Estimated by a model fitted to DFT

surrogate r2SCAN+rVV10 gives TaNi$_2$(001) on top of ZrTe$_3$(001) a separation work of 1.75 J/m2. surrogate r2SCAN+rVV10 predicts that Zr(0001) on top of Nb$_2$B$_3$(010) has a separation work of 4.19 J/m2. surrogate r2SCAN+rVV10 gives Co$_2$FeAl(100) on top of PrOBr(001) (remark: this method failed a lab check: work of separation) a separation work of 0.84 J/m2. surrogate r2SCAN+rVV10 predicts that SrS(100) on top of Cs$_2$GeF$_6$(110) has a separation work of 0.37 J/m2.